These calculated values have been blurred a little, so none is exact

Within approximate HSE06, an extra, interstitial fluorine atom beside germanium at a silicon site in silicon is found to have a binding energy in the neutral charge state of 0.37 eV.
Within approximate HSE06, In in place of one Hf atom next to Si on the Hf site in monoclinic HfO2 is found to have a neutral complex dissociation energy of 0.71 eV.